Formula & Space group & Case & Theory & Result \\
\hline
HfNbNi6 & Pmm2 & - & ML-r²SCAN & minimum unscreened plasma frequency 2.68 eV \\
Ce$_{2}$InSnSbO$_{2}$ & Pmmn & - & ML-r²SCAN+rVV10 & imaginary part of the interband dielectric function at 1 eV 15.7 \\
PdGeSe & Cmmm & - & ML-r²SCAN & real part of the dielectric constant at a wavelength of 633 nm 12.6 \\
Ti$_{2}$CrSn & I4/mmm & - & ML-r²SCAN & elastic modulus c$_{13}$ 77 GPa \\
Dy1 K1 Te2 & R-3m & - & ML-r²SCAN+rVV10 and r²SCAN & α$_{e}$ 1.56 \\
Sc$_{5}$HfAl$_{6}$ & Immm & - & ML-r²SCAN & v$_{F}$,rms 3.99 ×10⁵ m/s \\
Ce$_{4}$Sb$_{3}$ & I-43d & - & ML-r²SCAN+rVV10 & elastic modulus c$_{44}$ 28.8 GPa \\
Zr$_{2}$MoO$_{4}$(PO$_{4}$)$_{2}$ & Pbcn & - & ML-r²SCAN & tensile modulus 86 GPa \\
In0.5625Ga0.4375As0.875P0.125/In0.6875Al0.3125As on InP(001) & - & - & ML-HSE06 + SOC & estimated energy gap of In$_{0.5625}$Ga$_{0.4375}$As$_{0.875}$P$_{0.125}$ 0.71 eV \\
Ta5Zr3O & P63/mcm & - & ML-r²SCAN & minimum Drude plasma frequency over polarization directions 2.56 eV \\
ZrCoBi(110)/PbSe(100) junction & - & - & ML-r²SCAN+rVV10 & interface dipole barrier -0.07 eV \\
ordered Cd$_{0.25}$Mg$_{0.75}$Te & P-43m & neutral $\mathrm{V_{Cd}}$ defect, Cd-rich & ML-r²SCAN+rVV10 & E$_{f}$ (unrelaxed) 3.77 eV \\